Predictions of a model fitted to DFT for known or invented materials (not simulated directly)

Al2Ga5 (space group P4/mbm) by ML-r2SCAN -> shear modulus 15.2 GPa
MgSe2 (space group Pa-3), substitutional arsenic impurity at the selenium site (As_Se), Δμ at the growth limit of lowest defect ΔHf by ML-r2SCAN with HSE06 band edges (remark: further charges may be stable) -> energy of defect formation with the Fermi level at the gap centre 1.57 eV